{"compound": "CsRbGeOS2", "space_group": "C2/m, monoclinic", "system": "(001)-oriented surface", "method": "ML-r2SCAN", "E_vac − E_VBM [eV]": 4.63}